In place of calculations or measurements, all entries below give a machine-learned model's estimate of what the named method would yield. Some random noise has been added.

For a system consisting of the Bi (0001)/Mo-ended SrMoO3 (001) boundary decorated with 1.17 ML of chlorine (remark: not checked against measurements), the surrogate r²SCAN relaxed work of separation is 0.2 J/m2.
The surrogate r²SCAN prediction for the work of separation after relaxation of the Pt (111)/rutile-type TiO2 (110) junction incorporating 3.9e14 atoms/cm² of sulfur (remark: not checked against measurements) is about 0.15 J/m2.
Entry for one nitrogen atom in place of a host Si atom at the TiIr (relaxed from COD 1523519)/Si (110) interface (remark: an idealized interface): surrogate r²SCAN interface segregation energy (referenced to the dopant inside the semiconductor, negative if the best interface site attracts it) = -1.9 eV.
The entry for the Na–Na complex (Na_Si–Na_i) in diamond cubic Si (Fd-3m, #227) records the surrogate HSE06 E_bind for neutral pair from neutral constituents (> 0 is attractive) as about 2.50 eV.
Modelling the first-neighbour pair formed by arsenic on the S sublattice and the aluminum adatom in 1L WS2 (remark: all defects neutral) with surrogate HSE06, one finds that the defect-defect binding energy is 2.26 eV.
Using surrogate HSE06, we find that the binding energy (positive if they attract) (between neutral defects) for selenium substituting for silicon complexed with tantalum substituting for germanium (SeSi–TaGe) in zinc-blende Si0.5Ge0.5 (an ordered alloy) is 1.7 eV.
The entry for the interface between Bi (0001) and W-ended WC (0001) containing oxygen at a coverage of 2.14 ML (remark: this method has passed no lab check, and failed one on pairs that react) records the surrogate r²SCAN+rVV10 relaxed separation work (lower of the values for leaving the impurity on the film or on the substrate) as 0.5 J/m2.
The surrogate r²SCAN+rVV10 functional places the relaxed film-substrate work of separation for the In (101)/MgB2 (10-11) interface with chlorine at a dose of 1.0e15 cm^-2 (remark: this method has passed no lab check, and failed one on pairs that react) at 0.6 J/m2.
What does surrogate r²SCAN give for the film-substrate work of separation (including relaxation, with the impurity remaining on the surface where it is more stable) of the Pd (001)/W-ended W2B (001) interface after the addition of 0.56 ML of hydrogen (remark: not checked against measurements)? about 3.5 J/m2.
Our surrogate HSE06 estimate of the binding energy (positive if they attract) (between neutral defects) for the complex formed by silicon at the oxygen position and cobalt in an interstitial position in rhombohedral perovskite lanthanum aluminate is about 3.87 eV.
